Learned estimates of DFT results for real and hypothetical materials

Compound; Functional; Remark; φ_Bn [eV]
AlTi4N3(0001) contact to Sr2Si(100); ML-r²SCAN+rVV10 with HSE06 band edges; this method failed a lab check; 0.10
In(110) contact to HfPdSn(110); ML-r²SCAN+rVV10 with HSE06 band edges; this method failed a lab check; 0.15
Bi(0001) contact to TiCoSb(110); ML-r²SCAN+rVV10 with HSE06 band edges; this method failed a lab check; 0.65
Pm-3m LaCd(111) on P21/c Ba3P14(011); ML-r²SCAN+rVV10 with HSE06 band edges; this method failed a lab check; 0.72
Pnma Ir2Si(010) on P-3m1 Mg3Sb2(0001); ML-r²SCAN+rVV10 with HSE06 band edges; this method failed a lab check; 0.08
Tm(10-10) contact to NdCuS2(001); ML-r²SCAN+rVV10 with HSE06 band edges; "this method failed a lab check; 4f levels left out"; 0.50
SrHg(110) contact to CaF2(111); ML-r²SCAN+rVV10 with HSE06 band edges; this method failed a lab check; 1.89
BaMoO3(100) contact to Ba2In2O5(100); ML-r²SCAN+rVV10 with HSE06 band edges; this method failed a lab check; 0.65